Approximate values from a learned model for real and hypothetical materials

When the (0001) surface of Sr2P3O9Br in P-3 is calculated with ML-r2SCAN+rVV10, the VBM depth below vacuum is 7.94 eV.
We ran ML-r2SCAN+rVV10 on the (0001) surface plane of AgBiSe2 in No. 164 and found that its VBM depth below vacuum is 5.22 eV.
When the (120) surface of Al3TiN4 in Pmn21 is calculated with ML-r²SCAN, the VBM depth below vacuum is 3.31 eV.
We ran ML-r2SCAN+rVV10 on the (100) surface of Ca2SnSe4 in P21/m and found that its VBM depth below vacuum is 5.69 eV.
When the (11-20) surface plane of In2PAs in No. 156 is calculated with ML-r2SCAN+rVV10, the VBM depth below vacuum is 5.22 eV.
When the (2-1-14) surface plane of Ag5CaSbO6 in No. 163 is calculated with ML-r2SCAN+rVV10, the VBM depth below vacuum is 5.37 eV.
When the (0001) surface plane of Dy5Na5Te6S4O40 in No. 156 is calculated with ML-r2SCAN+D4 (remark: 4f levels left out), the VBM depth below vacuum is 6.33 eV.
We ran ML-r²SCAN on the (010) surface plane of Ba4Ge4O11 in No. 26 and found that its VBM depth below vacuum is 4.27 eV.
We ran ML-r2SCAN+rVV10 on the (101) surface of Li3Pb2US6 in C2/m and found that its VBM depth below vacuum is 5.12 eV.
We ran ML-r²SCAN on the (112) surface plane of HfThO4 in No. 141 and found that its VBM depth below vacuum is 6.59 eV.
We ran ML-r2SCAN+rVV10 on the (30-1) surface of Fr3KC2BiSb3 in P21/m and found that its VBM depth below vacuum is 3.01 eV.
When the (311) surface plane of MgCs2Si4 in No. 216 is calculated with ML-r²SCAN, the VBM depth below vacuum is 2.83 eV.
We ran ML-r2SCAN+rVV10 on the (110) surface plane of CsH2NbO4 in No. 43 and found that its VBM depth below vacuum is 6.50 eV.
When the (001) surface plane of Ho2B6PbO13 in No. 2 is calculated with ML-r2SCAN+rVV10 (remark: 4f levels left out), the VBM depth below vacuum is 6.39 eV.
We ran ML-r2SCAN+rVV10 on the (010) surface plane of Cu4As4O12·4H2O in No. 2 and found that its VBM depth below vacuum is 5.69 eV.
We ran ML-r2SCAN+rVV10 on the (010) surface plane of FeBiO3 in No. 62 and found that its VBM depth below vacuum is 5.03 eV.
We ran ML-r2SCAN+rVV10 on the (100) surface of LiSrAgSiS4 in I-4 and found that its VBM depth below vacuum is 5.82 eV.
When the (021) surface plane of MnZn2O4 in No. 55 is calculated with ML-r²SCAN, the VBM depth below vacuum is 5.98 eV.
When the (101) surface plane of CoGaZnO4 in No. 74 is calculated with ML-r²SCAN, the VBM depth below vacuum is 4.40 eV.
When the (0001) surface plane of Ga4C3 in No. 166 is calculated with ML-r²SCAN, the VBM depth below vacuum is 4.07 eV.
We ran ML-r²SCAN on the (010) surface plane of AlRb2F5 in No. 15 and found that its VBM depth below vacuum is 6.62 eV.
When the (110) surface plane of BMg12Zn3S16 in No. 217 is calculated with ML-r²SCAN, the VBM depth below vacuum is 4.72 eV.
We ran ML-r2SCAN+U+rVV10 on the (001) surface plane of MoB2O6 in No. 18 and found that its VBM depth below vacuum is 8.45 eV.
When the (112) surface plane of PtKCsSe2 in No. 44 is calculated with ML-r²SCAN, the VBM depth below vacuum is 3.61 eV.
When the (10-1) surface plane of Sn2U2Li3PoF13 in No. 13 is calculated with ML-r2SCAN+rVV10, the VBM depth below vacuum is 3.81 eV.
We ran ML-r2SCAN+rVV10 on the (310) surface plane of YBO3 in No. 15 and found that its VBM depth below vacuum is 6.54 eV.
When the (110) surface of Ge in I-42d is calculated with ML-r²SCAN, the VBM depth below vacuum is 4.83 eV.
We ran ML-r²SCAN on the (100) surface plane of ZrRb2Te3 in No. 14 and found that its VBM depth below vacuum is 2.47 eV.
When the (110) surface plane of RbF·H2O in No. 8 is calculated with ML-r²SCAN, the VBM depth below vacuum is 6.37 eV.
We ran ML-r²SCAN on the (10-11) surface plane of ZrNa2I6 in No. 162 and found that its VBM depth below vacuum is 6.48 eV.
When the (150) surface of ScAl14N15 in Cmc21 is calculated with ML-r²SCAN, the VBM depth below vacuum is 5.29 eV.
We ran ML-r2SCAN+rVV10 on the (010) surface plane of HoTeO3Br in No. 62 (remark: 4f levels left out) and found that its VBM depth below vacuum is 7.22 eV.